Approximate values: calculated results with some random noise added.

This section concerns the Ti host with As solute at T = 900 K, whose GB segregation energy at the energetically preferred site in approximate r²SCAN is about -0.7 eV.
Estimated electron barrier from Zn$_2$PN$_3$ into Ta$_2$O$_5$ for monoclinic Ta$_2$O$_5$ (100) on an orthorhombic Zn$_2$PN$_3$ (100) substrate (approximate r2SCAN+rVV10 with HSE06 band edges): about -0.69 eV.
Approximate r²SCAN | a H–vacancy defect pair (H$_{\mathrm{i}}$–V$_{\mathrm{O}}$) in O$_4$SiZr (I4$_1$/amd, no. 141) | binding energy of the complex for (V$_{\mathrm{O}}$-H$_{\mathrm{i}}$)$^{3-}$ from V$_{\mathrm{O}}^{2-}$ + H$_{\mathrm{i}}^{1-}$ (energy cost of separating the pair) | 0.89 eV
In the approximate r2SCAN (Ansatz, on VASP's structure, k points: 4, spin orbit: False) description of Sn substituting for Si in plane 4 (site 1, 4 Si neighbors) at the a-Ti$_{0.50}$Si$_{0.50}$/Si interface, sample 14, the energy of segregation from the bulk is -0.01 eV.
The approximate r²SCAN functional places the ΔE$_m$ for 3D migration for the Pt–vacancy pair moving on the Co sublattice in CoSi$_2$ (Fm-3m, no. 225, fluorite-type) at about 3.0 eV.
For the energy of segregation from the bulk for Ga substituting for Si in plane 3 (site 4, 4 Si neighbors) at the a-Ti$_{0.50}$Si$_{0.50}$/Si interface, sample 14, the approximate HSE06 with spin–orbit coupling value is -0.8 eV.
Note on cubic ThP (100) grown on tetragonal ZrO$_2$ (001) (remark: this method failed a lab check: work of separation): interface separation energy with approximate r2SCAN+rVV10 is about 1.30 J/m2.
Approximate r2SCAN (Ansatz, on VASP's structure) | the S dopant occupying void site 1, surrounded by 4 Ti, 2 Ge and 1 Si atoms, in the film of amorphous-Ti$_{0.62}$(Si,Ge)0.38-on-Si$_{0.5}$Ge$_{0.5}$ contact sample 4 | energy of segregation from the bulk | -2.61 eV
Applied to the Sb-for-Ge substitution in the amorphous layer of the Ti$_{0.50}$(Si,Ge)0.50/Si$_{0.5}$Ge$_{0.5}$ junction (wide sample 4, site 6, local environment: 5 Ti, 1 Ge, 1 Si), approximate r2SCAN (VASP, relaxed, k points: 3, spin orbit: False) gives the change in n-type Schottky barrier height as about -0.12 eV.
Q: What is the approximate HSE metastable (1−/2−) CTL below the CBM for a H–Sn defect pair (H$_{\mathrm{i}}$–Sn$_{\mathrm{Hf}}$) in monoclinic HfO$_2$ (P2$_1$/c, no. 14)? A: 0.98 eV.
